Machine-learning estimates, not calculations

crystal & space group & case & functional & remark & result \\
\hline
monoclinic ZrO2 & P21/c & F on O's site next to Lu on Zr's site & estimated HSE06 & shallow levels aren't counted & transition level ε(+1/0) measured from the VBM 0.27 eV \\
cubic Y2O3 & - & silicon atom occupying an yttrium lattice site paired with the nitrogen interstitial & ML-estimated HSE06 & shallow levels aren't counted & transition level ε(+3/+2) measured from the VBM 1.61 eV \\
ZrSiO4 & I41/amd & Mn on Zr's site next to N on O's site & ML-estimated HSE06 & shallow levels aren't counted & transition level ε(+2/+1) measured from the VBM 1.57 eV \\
ZB GaAs & - & iron atom occupying a gallium lattice site paired with a scandium atom occupying a gallium lattice site & estimated HSE06 & shallow levels aren't counted & transition level ε(0/-1) measured from the VBM 0.5 eV \\